Neural-network predictions for materials that may not exist (not simulated directly):

compound & symmetry & method & result \\
\hline
AuSeCl2 & P-1, no. 2 & ML-r²SCAN + SOC & CB spin-splitting coefficient α 0.0000 eV Å \\
SrTi2Zr2O & P4/mmm & ML-DFT (r2SCAN) & elastic modulus c12 56 GPa \\
Zr5Ru6Sn & Immm, no. 71 & ML-DFT (r2SCAN) & reflectivity for light of wavelength 650 nm 51.2 % \\
Y3Zr2Al4Ga3Pd3 & P-4m2, no. 115 & ML-DFT (r2SCAN) & interband imaginary permittivity ε″ at 0.5 eV 42.9 \\
NpCuAgTeAu7 & P-62m, no. 189 & ML-DFT (r2SCAN) & imaginary part of the dielectric function at 633 nm 16.5 \\
YAuZn2Al & Imm2, no. 44 & ML-DFT (r2SCAN) & product of electrical resistivity ρ and carrier mean free path λ 10.8 ×10⁻¹⁶ Ω m² \\
K2MnVF6 & I4/mmm & ML-r²SCAN+U shifted to the HSE06 gap & birefringence in the long-wavelength limit 0.0042 \\
SrPtGa4 & Cmcm, no. 63 & ML-DFT (r2SCAN) & −ε1/ε2 at 633 nm 0.60 \\